ML estimates for materials that may not exist (not calculations).

Formula  Space group  System  Method  Remark  Result
ThCoCu4  F-43m  (100) surface  ML-r²SCAN  -  WF 4.04 eV
IrV3O9  P-1  -  ML-r²SCAN  -  bulk modulus B_0 44.2 GPa
(0001) La2CsAsTe2 surface  P-3m1, trigonal  -  ML-r2SCAN+rVV10  -  E_surf 0.49 J/m^2
Fm-3m CaF2(111)/Cmce LaOS(111)  -  -  ML-r2SCAN+rVV10  this method failed a lab check  ideal work of separation 0.56 J/m^2
La2CoSi  P21/m  -  ML-r²SCAN  -  shear modulus μ 19.0 GPa
IrGa3AlSc3Y3  Cm, monoclinic  -  ML-r²SCAN  -  ΔH_f -0.70 eV atom⁻¹
amorphous Se-Te-Sb-As (21 at.% Te, 11 at.% Sb and 4 at.% As, balance Se)  -  -  ML-r²SCAN  a learned potential made the glass  total dielectric constant (electronic + ionic) 20.3
a-HfO2 with a crystalline AuW overlayer, interfacial oxygen 4.5 nm⁻²  -  -  ML-r²SCAN  a learned potential made the glass  unrelaxed work of adhesion 2.72 J/m^2
Pt4RhCe6  I4/mmm, tetragonal  -  ML-r²SCAN  -  ħω_p (r²SCAN) 2.33 eV
Mg-B-Ni glass (19 at.% B and 14 at.% Ni, balance Mg, ρ = 2.525 g/cm³)  -  -  ML-r2SCAN+rVV10  a learned potential made the glass  modulus of elasticity 78 GPa
Cu2AgSbTe4  I-42m, tetragonal  -  ML-r²SCAN  -  bulk modulus B_0 49.6 GPa
Immm RbO(001) with a Pm-3m TiRu(100) overlayer  -  -  ML-r2SCAN+rVV10 with HSE06 band edges  this method failed a lab check  Schottky barrier Φ_n 2.69 eV